ML-HSE06 + SOC gives the interface of Zn0.5625Cd0.4375S0.5625Te0.4375 with In0.5Al0.4375Ga0.0625As0.875Sb0.125, strained to InP (110) (remark: this method failed a lab check) an electron barrier from the first layer into the second layer of 0.00 eV.
ML-HSE06 + SOC predicts that the interface of In0.5Ga0.5As0.9375P0.0625 with Al0.0625Ga0.9375As0.375Sb0.625, strained to InP (001) (remark: this method failed a lab check) has an electron barrier from the first layer into the second layer of 0.54 eV.
ML-HSE06 + SOC predicts that the interface of GaSb0.4375As0.5625 with Ga0.1875Al0.8125Sb, strained to In0.8125Al0.1875As (001) (remark: this method failed a lab check) has an electron barrier from the first layer into the second layer of 0.72 eV.
ML-HSE06 + SOC gives Si0.4375Ge0.5625/Si0.59375Ge0.40625 on Si0.875Ge0.125(001) (remark: this method failed a lab check) an electron barrier from the first layer into the second layer of -0.06 eV.
ML-HSE06 + SOC gives Zn0.4375Cd0.5625Se/In0.1875Al0.4375Ga0.375As0.8125P0.1875 on GaAs(001) (remark: this method failed a lab check) an electron barrier from the first layer into the second layer of 0.74 eV.
ML-HSE06 + SOC gives the interface of Ga0.125Al0.875As with GaP0.875As0.125, strained to Zn0.5625Mg0.4375Se (001) (remark: this method failed a lab check) an electron barrier from the first layer into the second layer of -0.16 eV.
ML-HSE06 + SOC gives AlAs/In0.125Al0.875As on GaAs(110) (remark: this method failed a lab check) an electron barrier from the first layer into the second layer of 0.00 eV.
ML-HSE06 + SOC gives the interface of Si with Ga0.8125Al0.1875As, strained to Si0.25Ge0.75 (001) (remark: this method failed a lab check) an electron barrier from the first layer into the second layer of 0.74 eV.
ML-HSE06 + SOC predicts that the interface of Al0.3125In0.6875P with In0.3125Al0.6875As0.6875P0.3125, strained to GaAs (001) (remark: this method failed a lab check) has an electron barrier from the first layer into the second layer of -0.08 eV.
ML-HSE06 + SOC gives the interface of In0.25Ga0.75As0.625P0.375 with Si0.28125Ge0.65625Sn0.0625, strained to GaAs (110) (remark: this method failed a lab check) an electron barrier from the first layer into the second layer of -0.03 eV.
ML-HSE06 + SOC predicts that In0.25Ga0.75Sb/GaSb on Zn0.625Cd0.375Se(001) (remark: this method failed a lab check) has an electron barrier from the first layer into the second layer of 0.17 eV.
ML-HSE06 + SOC predicts that the interface of Ga0.5625In0.4375As with Al0.4375In0.5625As, strained to In0.625Al0.375As (001) (remark: this method failed a lab check) has an electron barrier from the first layer into the second layer of 0.43 eV.
ML-HSE06 + SOC gives In0.8125Ga0.1875As0.75Sb0.25/GaAs0.1875Sb0.8125 on AlAs(001) (remark: this method failed a lab check) an electron barrier from the first layer into the second layer of 0.66 eV.
ML-HSE06 + SOC predicts that the interface of Ga0.5Al0.5As with AlP, strained to Al0.5625Ga0.4375P (001) (remark: this method failed a lab check) has an electron barrier from the first layer into the second layer of -0.40 eV.
ML-HSE06 + SOC gives the interface of Al0.125Ga0.875P0.375Sb0.625 with GaSb, strained to GaAs0.5625Sb0.4375 (001) (remark: this method failed a lab check) an electron barrier from the first layer into the second layer of 0.04 eV.
ML-HSE06 + SOC predicts that the interface of Ga0.5625In0.4375As with AlSb0.375P0.625, strained to GaSb (110) (remark: this method failed a lab check) has an electron barrier from the first layer into the second layer of 0.82 eV.
ML-HSE06 + SOC predicts that the interface of Hg0.25Cd0.5Mg0.25S0.5Se0.375Te0.125 with MgTe, strained to MgTe (001) (remark: this method failed a lab check) has an electron barrier from the first layer into the second layer of 1.72 eV.
ML-HSE06 + SOC predicts that the interface of GaAs with Al0.3125In0.6875As, strained to InP (110) (remark: this method failed a lab check) has an electron barrier from the first layer into the second layer of 0.27 eV.
ML-HSE06 + SOC gives the interface of Ga0.875Al0.125As with Ga0.75Al0.25As, strained to In0.125Al0.875As (001) (remark: this method failed a lab check) an electron barrier from the first layer into the second layer of 0.10 eV.
ML-HSE06 + SOC predicts that the interface of Al0.5625In0.4375As with Al0.9375In0.0625As, strained to AlSb (001) (remark: this method failed a lab check) has an electron barrier from the first layer into the second layer of 0.14 eV.
ML-HSE06 + SOC gives the interface of Ge0.875Si0.125 with Ge0.40625Si0.59375, strained to Ge (110) (remark: this method failed a lab check) an electron barrier from the first layer into the second layer of -0.20 eV.
ML-HSE06 + SOC predicts that In0.25Al0.5Ga0.25N/Mg0.375Zn0.625O on GaN(0001) (remark: this method failed a lab check) has an electron barrier from the first layer into the second layer of 0.30 eV.
ML-HSE06 + SOC gives Zn0.625Mg0.375S0.9375Te0.0625/In0.125Al0.875As on AlP0.875Sb0.125(001) (remark: this method failed a lab check) an electron barrier from the first layer into the second layer of -0.13 eV.
ML-HSE06 + SOC gives the interface of Zn0.625Cd0.375S0.375Se0.625 with InAs0.125P0.3125Sb0.5625, strained to GaAs (001) (remark: this method failed a lab check) an electron barrier from the first layer into the second layer of -0.23 eV.